# A fitted model's guesses (not first-principles results)

* AgCrO2 (space group R-3m, no. 166), neutral V_O, O-rich: ML-r2SCAN+U energy of formation 4.72 eV